Neural-network predictions for known or invented materials (not simulated directly).

When the (10-10) hexagonal TiO surface [P-62m] is calculated with ML-DFT-r2SCAN, the surface energy is 2.16 J/m².

When amorphous (SiO$_2$)$_{0.656}$(MgO)$_{0.233}$(Y$_2$O$_3$)$_{0.111}$ is calculated with ML-r2SCAN with HSE06's shift (remark: a learned potential made the glass; this method failed a lab check), the predicted Tauc gap is 6.46 eV.

When monoclinic Ni$_{38}$TeO$_{40}$ [Cm] is calculated with ML-r2SCAN+U, the bulk modulus is 202 GPa.

We ran ML-r2SCAN+rVV10 on amorphous Ti55Hf37Ta8 oxide (remark: a learned potential made the glass) and found that its formation energy is -3.44 eV/atom.

We ran ML-r2SCAN+rVV10 with HSE06 band edges on a substitutional neodymium impurity at the tin site in rhombohedral SnGeTe$_2$ [R3m] (remark: further charges may be stable; 4f levels left out) and found that its transition level above valence band (+1/0) is 0.24 eV.

We ran ML-DFT-r2SCAN on Sn3Be on amorphous HfSiO4 with 7 O/nm² between them (remark: a learned potential made the glass; this method failed a lab check) and found that its effective work function is 4.60 eV.

When a silicon-on-phosphorus antisite defect in triclinic FeTa$_6$Si$_6$P$_8$C [P1] is calculated with ML-r2SCAN with HSE06 band edges (remark: further charges may be stable), the transition level above valence band (+1/0) is 0.21 eV.

We ran ML-r2SCAN+rVV10 on bilayer ReSeTe (remark: this method failed a lab check) and found that its work of separation is 0.336 J/m².

When the CaO(100)/Sb$_2$Se$_3$(100) heterojunction is calculated with ML-r2SCAN+rVV10 with HSE06 band edges, the valence offset (film less substrate) is -0.34 eV.

We ran ML-r2SCAN+rVV10 with HSE06 band edges on Fm-3m Rh(111) on R-3m CdCl2(0001), fit 2 (remark: this method failed a lab check) and found that its electron barrier is 0.57 eV.

We ran ML-DFT-r2SCAN on the (0 1 0) orthorhombic In$_3$Al$_2$Rb$_{12}$Cs$_{18}$As$_{15}$ surface [Pca2$_1$] and found that its surface energy is 0.22 J/m².

When Cu$_{52}$Cr$_{39}$Zr$_9$ glass (at.%) is calculated with ML-DFT-r2SCAN (remark: a learned potential made the glass; the modulus is about 15% above a fully relaxed glass's), the Young's modulus is 94 GPa.

We ran ML-r2SCAN+U and HSE06 on hexagonal MoFe$_2$CdNF$_9$ [P-6m2] and found that its electronic permittivity is 2.73.

We ran ML-HSE06 + spin-orbit coupling on the junction between In$_{0.125}$Al$_{0.6875}$Ga$_{0.1875}$N and Al$_x$Ga$_{1-x}$N (x = 0.3125) on ZnO(10−10) (remark: this method failed a lab check) and found that its electron barrier from the first layer into the second is -0.05 eV.

We ran ML-r2SCAN+D4 on the (1 1 0) tetragonal AlNi$_2$Hf$_2$As surface [I-42d] and found that its surface energy is 2.21 J/m².

We ran ML-DFT-r2SCAN on amorphous HfO$_2$ covered by crystalline BaRu (remark: a learned potential made the glass; this method failed a lab check) and found that its effective work function is 3.33 eV.